| formula | symmetry | system | theory | remark | result |
|---|---|---|---|---|---|
| PtSiP | Pbca | (210) surface | ML-DFT (r2SCAN) | - | surface energy σ 1.5 J/m² |
| Al₂PbS₃ | #164 | - | ML-DFT (r2SCAN) | without LO-TO splitting | highest-frequency Γ mode without LO–TO splitting 502 cm-1 |
| CuNiLi₄N₂ | #164 | - | ML-DFT (r2SCAN) | - | formation enthalpy -0.3 eV/atom |
| NdMn₂O₉I | #57 | Mn-on-Nd antisite defect (MnNd) | ML-r2SCAN with HSE06 band edges | further charges may be stable; 4f levels left out | (0/-) level relative to the valence band maximum 1.8 eV |
| Co₂AuFe | #123 | (111) surface | ML-DFT (r2SCAN) | - | r²SCAN ΔE_ads(H) -0.6 eV |
| CaBaF₄ | #140 | (001) surface, from the bulk band edges | ML-hybrid DFT (HSE06) | - | IP 8.4 eV |
| amorphous 91.3HfO₂–8.7B₂O₃ (mol%) | - | - | ML-r2SCAN with HSE06's shift | a learned potential made the glass; this method failed a lab check | predicted Tauc bandgap Eg 5.5 eV |
| AgAlSSe | I212121 | - | ML-hybrid DFT (HSE06) | - | ε∞ 5.4 |
| AuCu₃Sr₂ | #69 | - | ML-DFT (r2SCAN) | - | bulk modulus K 54 GPa |
| YTaO₄(1̄11)/K(110) interface | - | - | ML-r2SCAN+rVV10 with HSE06 band edges | - | φBn 0.5 eV |
| Mo₂W₂N₃ | #194 | (202̄1) surface | ML-DFT (r2SCAN) | - | surface energy σ 2.9 J/m² |
| BaSrTiSe4 | P21/m | - | ML-DFT (r2SCAN) | - | ε∞ (r2SCAN) 5.5 |
| AlPdLu | #189 | - | ML-DFT (r2SCAN) | - | electrical resistivity at 300 K 29 uOhm cm |
| K2Ga4Ag2SeS7 | Pban | - | ML-hybrid DFT (HSE06) | - | predicted electronic band gap 2.9 eV |
| Rb₂PtCl₆(111) with a ScAl₃(100) overlayer, coincidence cell 2 | - | - | ML-r2SCAN+rVV10 with HSE06 band edges | this method failed a lab check | φBn 0.5 eV |
| PbNiLa | #166 | (101̄1) surface | ML-DFT (r2SCAN) | - | work function 2.8 eV |